Crystal & Space group & Method & Result \\
\hline
silver monofluorophosphate (Ag2PO3F) & Pnma & ML-r2SCAN with spin–orbit coupling & r²SCAN bandgap including SOC 1.55 eV \\
SrFeIrGe2 & I-4m2 & ML-DFT-r2SCAN & Curie–Weiss temperature -556 K \\